## IrGe contact on GaN(10-10)
ML-r2SCAN with HSE06 band edges results
remark: this method failed a lab check
electron barrier: 1.06 eV

## Ni3Ge on SiGe(001)
ML-r2SCAN with HSE06 band edges results
remark: this method failed a lab check
electron barrier: 0.70 eV

## PtCoO2 on InP(001)
ML-r2SCAN with HSE06 band edges results
remark: this method failed a lab check
electron barrier: 0.26 eV

## VB<sub>2</sub> contact on Ge(110)
ML-r2SCAN with HSE06 band edges results
remark: this method failed a lab check
electron barrier: 0.51 eV